Predictions of a model fitted to DFT for materials that may not exist (not simulated directly)

compound	theory	remark	static dielectric constant
a-Ta22.3Hf4.5La3.3O69.8	ML-r²SCAN	a learned potential made the glass	19.1
amorphous boron-selenium (36 at.% B and 64 at.% Se)	ML-r²SCAN	a learned potential made the glass	6.99
amorphous Hf81Si12Nb7 oxide	ML-r²SCAN	a learned potential made the glass	17.0
a-Zn0.6Al0.27Si0.13O1.017N0.166	ML-r²SCAN	a learned potential made the glass	10.4
a-Zn22.7Al16.1Ti4.8O56.4	ML-r²SCAN	a learned potential made the glass	12.1
amorphous Ge21Si6S55Se18	ML-r²SCAN	a learned potential made the glass	5.67
a-Si28.3Mg7.5O64.2	ML-r²SCAN	a learned potential made the glass	4.91
amorphous Si49Al39Y12 oxynitride with 50% N	ML-r²SCAN	a learned potential made the glass	9.7